Values estimated by a neural network for known or invented materials

Within ML-r2SCAN+rVV10 with HSE06 band edges, Fm-3m NaI(100) on R3m GeTe(11-20) is found to have a band offset VBM(NaI) − VBM(GeTe) of -1.61 eV.

CaTiO3/PbTi0.5Ge0.5O3 on KNbO3(001) was studied in an ML model of a dielectric-dependent hybrid + SOC (remark: this method failed a lab check), where its band offset VBM(CaTiO3) − VBM(PbTi0.5Ge0.5O3) equals -0.94 eV.

A hydrogen interstitial defect (H_{i}) in α-bismuth tetratitanate was studied in ML-DFT-HSE06 (remark: further charges may be stable), where its (+1/0) charge transition level above the VBM equals 3.48 eV.

YInO3/LaScO3 (substrate: PbHf0.25Ti0.75O3(001)) was studied in an ML model of a dielectric-dependent hybrid + SOC (remark: this method failed a lab check), where its band offset VBM(YInO3) − VBM(LaScO3) equals 0.15 eV.

Within ML-DFT-HSE06, Gd4N2O3 [C2/m] is found to have a predicted energy band gap of 2.60 eV.

Sr2CuO3 (distrontium cuprate) [Immm, no. 71] was studied in ML-PBEsol+U (remark: without LO-TO splitting), where its maximum zone-center phonon frequency (no LO-TO splitting) equals 517 cm^-1.

Within ML-DFT-r2SCAN, ZrAg3Si [I-4, no. 82] is found to have a modulus of rigidity (G) of 39.0 GPa.

a-Al61Ti22N8H9 (at.%, density 2.309 g/cm³) was studied in ML-r2SCAN+rVV10 (remark: a learned potential made the glass), where its ΔE_f equals -0.24 eV per atom.

Within ML-r2SCAN+rVV10, a-SnO2-In2O3-Ga2O3 (molar ratio 64.9:23:12.2) (remark: a learned potential made the glass) is found to have a Young's modulus E of 121 GPa.

TlGaF6 [Fm-3m, no. 225] was studied in ML-DFT-HSE06, where its predicted energy band gap equals 4.65 eV.

Within ML-DFT-HSE06, CsKBa3IrNb3O13 [Amm2, no. 38] is found to have a predicted energy band gap of 1.67 eV.

BaYFe4O7(111) surface [P21, no. 4] was studied in ML-r2SCAN+U+rVV10, where its valence band maximum below the vacuum level equals 4.14 eV.

Within ML-DFT-HSE06, a-Ge18Si24As20Te29Se9 (at.%) (remark: a learned potential made the glass) is found to have a predicted E_g excluding tail states of 1.60 eV.

K6RaTe4 [P63mc, no. 186] was studied in ML-r2SCAN+rVV10, where its electron effective mass equals 0.33 m_e.

cubic TiN (100) on top of cubic Ge (110), coincidence cell 2 was studied in ML-r2SCAN+rVV10 (remark: this method failed a lab check), where its ideal work of separation equals 1.13 J m-2.

Within ML-r2SCAN+rVV10, BL La2PBr2 (remark: this method failed a lab check) is found to have a W_sep of 0.203 J m-2.

CrB-type NiB (010) on top of Nb2N (11-2-1) [P-31m] was studied in ML-r2SCAN+rVV10 (remark: this method failed a lab check), where its ideal work of separation equals 3.59 J m-2.

Within ML-DFT-HSE06, a-As30Te55Se15 (at.%) (remark: a learned potential made the glass) is found to have a predicted E_g excluding tail states of 1.41 eV.

Within ML-r2SCAN+rVV10 with HSE06 band edges, P3121 Te(10-10) on F-43m ScNiSb(110), fit 3 is found to have a band offset VBM(Te) − VBM(ScNiSb) of -0.18 eV.

cubic CoCr2O4 (111) covered by cubic AuZn (110) was studied in ML-r2SCAN+rVV10 with HSE06 band edges (remark: this method failed a lab check), where its Schottky barrier Φ_n equals 2.04 eV.

MgZnGa [P63mc, no. 186] was studied in ML-DFT-r2SCAN, where its ħω_p equals 6.58 eV.

Within ML-r2SCAN with HSE06's shift, a-Ga0.84B0.16O1.33N0.12 (remark: a learned potential made the glass; this method failed a lab check) is found to have a predicted Tauc band gap of 3.61 eV.

a-Ge16Sb21Se63 (at.%) was studied in ML-DFT-r2SCAN (remark: a learned potential made the glass), where its static dielectric constant equals 14.6.

The (10-10) surface of Rb2CdPb2UO9 [P-3c1] was studied in ML-DFT-r2SCAN, where its valence band maximum below the vacuum level equals 5.83 eV.